Approximate values from a learned model for real and hypothetical materials.

Calculations on amorphous HfSiO4 with a crystalline PdIr overlayer with ML-r²SCAN (remark: a learned potential made the glass; this method failed a lab check) yield an effective work function of 5.37 eV.
With ML-r²SCAN, we obtain for a neutral La vacancy in LaInSe3 [Pnma] (La-rich) a defect formation energy of 7.49 eV.
With ML-r2SCAN+rVV10, we obtain for a-Pb42As41Ge17 (remark: a learned potential made the glass) a density of 7.15 g/cm³.
Calculations on tricalcium disilicate [P21/c, #14] with ML-r²SCAN yield a bulk modulus of 88 GPa.